ML estimates for known or invented materials (not first-principles results)

| crystal | method | remark | valence band offset ΔE_v (positive if lower in AlAs₀.₉₃₇₅P₀.₀₆₂₅) [eV] |
|---|---|---|---|
| GaP/AlAs0.9375P0.0625 on AlAs0.4375P0.5625(001) | ML-HSE06 with spin–orbit coupling | this method failed a lab check | 0.14 |